Ca3Fe3TePPd2 (P-62m); ML-r²SCAN; energy of cohesion: 4.00 eV atom⁻¹
Y3Ge (I-4); ML-r²SCAN; energy of cohesion: 4.65 eV atom⁻¹
Ca2CoInCr2O8 (P21/c); ML-r²SCAN; energy of cohesion: 5.34 eV atom⁻¹
Ca4RhSb (C2/c); ML-r²SCAN; energy of cohesion: 3.36 eV atom⁻¹
CaFe4La4 (P42/n); ML-r²SCAN; energy of cohesion: 3.90 eV atom⁻¹
K2Rb2Na3Li5As4 (P-1); ML-r²SCAN; energy of cohesion: 2.24 eV atom⁻¹
Cu2Fe3CrO8 (P2221); ML-r2SCAN+rVV10; energy of cohesion: 5.08 eV atom⁻¹
Sc2HfTa3N6 (P-3); ML-r²SCAN; energy of cohesion: 7.31 eV atom⁻¹
double perovskite Sr2NdBiO6; ML-r²SCAN; energy of cohesion: 5.29 eV atom⁻¹
RbTi2Ni3Ge3 (P3m1); ML-r²SCAN; energy of cohesion: 4.45 eV atom⁻¹
Ir2TaSe3N3 (P63mc); ML-r²SCAN; energy of cohesion: 5.12 eV atom⁻¹
MgGa3As (I4mm); ML-r²SCAN; energy of cohesion: 2.78 eV atom⁻¹